ML-DFT (r2SCAN) predicts that Na9Sr10Li6Pt5 (Amm2) has a reflectance (633 nm) of 73.3 %.
ML-DFT (r2SCAN) gives NiCuTa (No. 8) a reflectance (633 nm) of 52.5 %.
ML-r2SCAN+rVV10 predicts that La4SnSeTe2 (P2/m) has a reflectance (633 nm) of 30.5 %.
ML-r2SCAN+rVV10 gives Ba2AlSe4 (P21/m) a reflectance (633 nm) of 25.8 %.
ML-DFT (r2SCAN) gives Li4YZn2Ag2Pb2 (No. 15) a reflectance (633 nm) of 59.3 %.
ML-DFT (r2SCAN) gives CaAg3Mg (No. 107) a reflectance (633 nm) of 83.2 %.
ML-DFT (r2SCAN) predicts that V6ClGe (Pm-3) has a reflectance (633 nm) of 62.9 %.
ML-DFT (r2SCAN) gives La12Mg4Mn2FeNi (R3m) a reflectance (633 nm) of 61.0 %.
ML-DFT (r2SCAN) predicts that LaTb2SC (No. 123) has a reflectance (633 nm) of 38.5 %.
ML-DFT (r2SCAN) gives Sr3NiGe4 (C2/m) a reflectance (633 nm) of 40.0 %.
ML-DFT (r2SCAN) predicts that Ca3La2Sc25Ru20 (No. 205) has a reflectance (633 nm) of 48.3 %.
ML-DFT (r2SCAN) predicts that GaIr3Si7 (P-6m2) has a reflectance (633 nm) of 45.0 %.